| Formula | Theory | Remark | Interface separation energy [J m⁻²] |
|---|---|---|---|
| Pd(111) deposited on B-terminated AlB2(10−14) | ML-r2SCAN+rVV10 | this method failed a lab check | 3.90 |
| Ti(0001) on TaN-ended Ta2N(10−11) (ε-Fe2N structure) | ML-r2SCAN+rVV10 | this method failed a lab check | 4.43 |
| Ni(001) deposited on Ti-terminated Ti2AlC(0001) | ML-r2SCAN+rVV10 | this method failed a lab check | 5.63 |
| CoAl(110) deposited on baddeleyite-structured ZrO2(001) | ML-r2SCAN+rVV10 | this method failed a lab check | 1.60 |
| Rh(111) deposited on MoC(10−11) | ML-r2SCAN+rVV10 | this method failed a lab check | 4.62 |
| Ru(0001) deposited on B-terminated Mo2B(001) | ML-r2SCAN+rVV10 | this method failed a lab check | 5.19 |
| Re(0001) deposited on YPO4(100) | ML-r2SCAN+rVV10 | this method failed a lab check | 0.92 |
| Cr(110) deposited on LiF(001) | ML-r2SCAN+rVV10 | this method failed a lab check | 0.32 |
| Ce(111) deposited on ReO3(110) | ML-r2SCAN+rVV10 | this method failed a lab check | 4.41 |
| Ti(0001) deposited on Al-terminated LiAlO2(101) | ML-r2SCAN+rVV10 | this method failed a lab check | 2.69 |
| NiAl(110) deposited on Pd2Si(10−11) | ML-r2SCAN+rVV10 | this method failed a lab check | 2.71 |
| TiN(001) deposited on C49-structured TiSi2(111) | ML-r2SCAN+rVV10 | this method failed a lab check | 1.47 |
| Ni(111) on CaWO4(112) (scheelite structure) | ML-r2SCAN+rVV10 | this method failed a lab check | 0.88 |
| AgMg(110) on MgB-ended MgB2(10−14) (aluminium diboride structure) | ML-r2SCAN+rVV10 | this method failed a lab check | 1.78 |
| Ag(111) deposited on ZrSi(111) | ML-r2SCAN+rVV10 | this method failed a lab check | 2.11 |
| Na(110) deposited on Nb2C(01−11) | ML-r2SCAN+rVV10 | this method failed a lab check | 1.15 |